Estimates, from a fitted model

Columns: ML-estimated fundamental gap [electron volts]; ML-estimated static permittivity; ML-estimated linear thermal expansion coefficient [10⁻⁶/K]; ML-estimated tensile modulus [gigapascals]
Ca5In6Si3B4S26, 3.00 14 12 54
Nd2SrRh2O7, 1.52 16 10 173
SnSe0.14S0.86, 1.06 35 16 49.3
Li2SiS3, 4.18 7.0 13 46.4
Ca4SbPO, 1.61 21 15 95
Rb2HgSe2(H2O)2, 2.33 9 23 21.7
In0.48Ga0.52As, 0.78 14 6.0 88
La3AsS5Br1.8I0.2, 2.79 14 15 53
Ca10La2SiB6O24, 6.26 11 7.8 112
ZnCd2Hg2Se5, 0.93 14 4.4 47.7
RbGaO2, 4.88 9 14 85
Na2.8Y0.97Nb0.03Cl6, 5.48 6.2 31 25.1
CeScS3, 1.31 22 13 98
Gd(GaSe2)3, 2.16 13 11 57
Ge4Te4Co, 0.46 48 15 71
Cl3N [Pnma], 3.89 4.0 37 11.0